None of the values below was calculated or measured; each is a machine-learned estimate of what the named method would yield. Some random noise has been added.

In this work, the binding energy (positive if they attract) (between neutral defects) for W on Si's site next to interstitial Co in diamond cubic Si (Fd-3m) at the ML-HSE06 level is 1.71 eV.
The value we adopt for the ML-HSE06 binding energy Eb (isolated defects minus complex) for neutral defects of a pair made of Au at a substitutional site and O at a substitutional site (Au_Si–O_Si) in diamond cubic Si is 2.12 eV.
With exchange and correlation described by ML-HSE06, the association energy (energy cost of separating the pair) for neutral pair from neutral constituents for the Al–Y complex (AlGe–YSi) in zinc-blende Si₀.₅Ge₀.₅ (ordered alloy structure) is 1.0 eV.
ML-HSE06 predicts the E_b (neutral defects, positive if bound) for a vacancy of Ge next to Cd on Ge's site in zinc-blende SiGe (F-43m, an ordered alloy) to be about 2.0 eV.
Going by ML-HSE06, the full dissociation energy (cost of separating the cluster into a vacancy and individual dopants, all neutral) for a monovacancy with one Ga and three Si substituted in its first shell in diamond-cubic Ge (Fd-3m) should be 0.90 eV.
The ML-HSE06 E<sub>b</sub> (> 0 is attractive) for neutral pair from neutral constituents for the Zr<sub>i</sub>–Mg<sub>Si</sub> pair in Si is 2.4 eV.
For the In2Se2V cluster in diamond-cubic Ge (Fd-3m), ML-HSE06 gives the vacancy-dopant cluster binding energy (amount by which the neutral cluster lies below all its isolated neutral parts) as 5.9 eV.
We report the ML-HSE06 neutral-interstitial binding energy for the defect in diamond-cubic Ge (Fd-3m, no. 227) made by adding a single vanadium interstitial to a vacancy whose nearest neighbours include one Te as about 2.9 eV.
For the gold–niobium complex (AuGe–NbSi) in zinc-blende Si$_{0.5}$Ge$_{0.5}$ (an ordered alloy), the ML-HSE06 pairing energy for neutral pair from neutral constituents (positive if bound) is 1.3 eV.
We consider Ba on Si's site next to Na on Ge's site in zinc-blende SiGe (F-43m, an ordered alloy), for which the ML-HSE06 binding energy (positive if they attract) (between neutral defects) is 2.9 eV.
